Estimates, from a fitted model

For each compound: ML-estimated band gap [eV]; ML-estimated enthalpy of formation [eV/at.]
CdSr₂SO₆ is 4.84 -2.42
NaNi1.06Sn0.94O4 is 1.29 -1.64
GdCrCl3 is 1.85 -1.91
ZnGe₂P₂ is 1.35 -0.23
NiAg₂GeTe₄ is 0.34 -0.13
P₃Co₂Br is 0.69 -0.54
YbV₂Bi₀.₉Sb₀.₁O₈ is 2.72 -2.57
Zr0.91Cd0.09O2 is 5.18 -3.64
Mg3As1.2P0.8 is 1.46 -0.80
tin lead oxide (Sn₀.₄₆Pb₂.₅₄O₄) is 2.53 -1.26
yttrium holmium fluoride (Y₀.₈Ho₀.₂F₃) is 10.03 -4.44
Cs2Te0.8Se0.2Br6 is 2.17 -1.16
GaSb₀.₇Bi₀.₃ is 0.26 -0.16
Eu₀.₉₅Ba₀.₀₅Cu₂GeS₄ is 2.27 -0.99
SiC0.94N0.06 is 2.69 -0.35
zinc beryllium selenide (Zn₀.₅Be₀.₅Se) is 3.74 -0.90
potassium bismuth tin sulfide (KBiSnS₄) (P2₁) is 1.73 -0.71
C₁₆H₂₂Br₅.₄Cl₀.₆F₂N₂Nb is 2.04 -0.28
aluminum platinum chloride (Al₂PtCl₈) is 2.91 -1.45
BiOBr₀.₄₈I₀.₅₂ (P4/nmm) is 1.85 -1.09
AlBa₂SbSe₅ (Cmc2₁) is 2.08 -1.43
strontium bismuth selenide (Sr₃Bi₄Se₉) is 0.61 -1.03
SrDy2ZnO5 is 4.68 -3.28
indium copper selenide (In₁.₂₈Cu₀.₇₂Se₂.₆) is 0.97 -0.55
lead zirconium titanium oxide (PbZr₀.₁₆Ti₀.₈₄O₃) is 3.74 -2.55
potassium cesium fluoride (K₀.₇₅Cs₀.₂₅F) is 10.16 -2.93
Tm2Ru2O7 is 0.70 -2.52
TiCs₂TeO₆ is 3.42 -2.19
BaGeTe₃ is 0.61 -0.89
zirconium titanium sulfide (Zr₀.₂₅Ti₀.₇₅S₂) is 0.78 -1.51
Nb₀.₉₅Sb₀.₀₅I₂O is 1.10 -1.37
BaAg₂Si₀.₉₈Ge₀.₀₂Te₄ is 1.27 -0.63